crystal; symmetry; theory; imaginary dielectric function ε2 (interband only) at 1 eV
Mg4Sc2Al9Cr3; Imm2; ML-r2SCAN; 44.7
Mg5Pd4Ag4; I4/m; ML-r2SCAN; 28.8